V$_2$Mn$_2$PbO$_8$ (I4$_1$/acd, #142) by ML-r²SCAN+U and HSE06 => IR intensity summed over all modes 12222 km/mol
Hg$_2$ZnLi$_2$Na$_4$I$_{12}$ (P2$_1$/m, #11) by ML-r²SCAN+rVV10 and HSE06 => IR intensity summed over all modes 2054 km/mol
WNi$_2$CuO$_6$ (P1, #1) by ML-r²SCAN+U and HSE06 => IR intensity summed over all modes 8498 km/mol
Ba(AsF6)F (Imma) by ML-r²SCAN and HSE06 => IR intensity summed over all modes 2037 km/mol
Fe$_3$Sr$_3$AsSi$_2$O$_{14}$ (P321, #150) by ML-r²SCAN+U and HSE06 => IR intensity summed over all modes 17473 km/mol
BiPS$_4$ (C2/c, #15) by ML-r²SCAN+rVV10 and r²SCAN => IR intensity summed over all modes 3348 km/mol
Zr$_3$La$_4$O$_{12}$ (P1, #1) by ML-r²SCAN and HSE06 => IR intensity summed over all modes 20789 km/mol
MnPbO$_3$ (Pnma, #62) by ML-r²SCAN+U and HSE06 => IR intensity summed over all modes 6130 km/mol
Zn$_4$Ge$_2$Se$_3$S$_3$ (Immm, #71) by ML-r²SCAN+rVV10 and r²SCAN => IR intensity summed over all modes 4871 km/mol
CdHPO$_3$ (R$\bar{3}$, #148) by ML-DFT (r2SCAN) => IR intensity summed over all modes 3711 km/mol
HfLi$_2$TeO$_6$ (Pnn2, #34) by ML-DFT (r2SCAN) => IR intensity summed over all modes 8405 km/mol
Pd$_2$KF$_5$ (Imma, #74) by ML-r²SCAN and HSE06 => IR intensity summed over all modes 1576 km/mol
TlCr3S5 (C2/m) by ML-r²SCAN and HSE06 => IR intensity summed over all modes 2868 km/mol
SrTl4O8 (P-1) by ML-r²SCAN+U and HSE06 => IR intensity summed over all modes 8463 km/mol
Zn$_4$As$_2$O$_9$ (P$\bar{3}$c1, #165) by ML-DFT (r2SCAN) => IR intensity summed over all modes 10012 km/mol
Ag6GeP14Pb (P1) by ML-DFT (r2SCAN) => IR intensity summed over all modes 1252 km/mol
Zr$_3$TeO$_8$ (Pc, #7) by ML-DFT (r2SCAN) => IR intensity summed over all modes 14875 km/mol
Ba$_3$Co$_3$IrO$_{14}$P$_2$ (P321, #150) by ML-r²SCAN+U and HSE06 => IR intensity summed over all modes 15711 km/mol
TaZrCa$_2$B$_3$O$_{11}$ (Cmc2$_1$, #36) by ML-DFT (r2SCAN) => IR intensity summed over all modes 19866 km/mol
FeCuBa$_2$O$_3$Se (P4/nmm, #129) by ML-r²SCAN and PBEsol+U => IR intensity summed over all modes 5849 km/mol
Al$_2$MgSe$_2$S$_2$ (Cccm, #66) by ML-DFT (r2SCAN) => IR intensity summed over all modes 2938 km/mol
CaP$_2$F$_{12}$ (C2, #5) by ML-r²SCAN+rVV10 and r²SCAN => IR intensity summed over all modes 4685 km/mol
PaInRa$_2$O$_6$ (P$\bar{3}$m1, #164) by ML-DFT (r2SCAN) => IR intensity summed over all modes 8405 km/mol
VMnF$_5$ (Immm, #71) by ML-r²SCAN+U and HSE06 => IR intensity summed over all modes 2551 km/mol